Surrogate-model predictions

formula & system & theory & result \\
\hline
crystalline InGaZnO4, with Ga and Zn ordered in rows & Sc_Zn substitutional defect as a nearest neighbour of the In-on-O substitution & estimated HSE06 & binding energy of the complex formed via In_O(+3) + Sc_Zn(+1) → In_O–Sc_Zn(+4) -0.93 eV \\
cubic BN & Be interstitial and Nb on the B sublattice side by side & ML-HSE06 & binding energy for E_F pinned at mid-gap 0.72 eV \\